Estimates for ideal, clean interfaces

hexagonal NiAs(10-10)/cubic ThN(100) junction by ML-r2SCAN+rVV10 → interfacial work of separation 2.29 J/m2
cubic ScAs(100)/cubic FeCo(110) junction by ML-r2SCAN+rVV10 → interfacial work of separation 2.47 J/m2
CuAu(101) on top of RuO2(101) (rutile structure) by ML-r2SCAN+rVV10 (remark: this method has passed no lab check, and failed one on pairs that react) → interfacial work of separation 1.52 J/m2
cubic Co(110)/monoclinic Ni3Sn4(100) junction by ML-r2SCAN+rVV10 → interfacial work of separation 3.42 J/m2
Y(0001) on top of AlN(10−10) (wurtzite structure) by ML-r2SCAN+rVV10 (remark: this method failed its lab check) → interfacial work of separation 2.65 J/m2
Fd-3m Fe3O4(111) on Pm-3m RuAl(100) by ML-r2SCAN+rVV10 → interfacial work of separation 4.09 J/m2
hexagonal ThNi2(10-11)/trigonal MgO2H2(0001) junction by ML-r2SCAN+rVV10 (remark: this method failed a lab check: work of separation) → interfacial work of separation 0.93 J/m2
tetragonal HfSiS(001)/rhombohedral GaF3(01-12) junction by ML-r2SCAN+rVV10 (remark: this method failed a lab check: work of separation) → interfacial work of separation 0.77 J/m2
cubic Pt(111)/rhombohedral RbNdS2(10-14) junction by ML-r2SCAN+rVV10 (remark: this method failed a lab check: work of separation) → interfacial work of separation 1.35 J/m2
cubic ZrRh3(110)/cubic Yb(111) junction by ML-r2SCAN+rVV10 → interfacial work of separation 3.35 J/m2
cubic Cr(110)/rhombohedral B(11-20) junction by ML-r2SCAN+rVV10 (remark: this method failed a lab check: work of separation) → interfacial work of separation 3.81 J/m2
monoclinic Co2Al9(001)/hexagonal NbN(10-10) junction by ML-r2SCAN+rVV10 → interfacial work of separation 2.56 J/m2
cubic Y2C3(100)/monoclinic CoGe(001) junction by ML-r2SCAN+rVV10 → interfacial work of separation 3.28 J/m2
tetragonal NbGa3(112)/cubic NiAl(110) junction by ML-r2SCAN+rVV10 → interfacial work of separation 2.61 J/m2
Imm2 Cu2GeTe3(121) on Pm-3m ThTe(111) by ML-r2SCAN+rVV10 → interfacial work of separation 2.74 J/m2
Cmcm NiB(010) on Fd-3m LaNi2(110) by ML-r2SCAN+rVV10 → interfacial work of separation 3.34 J/m2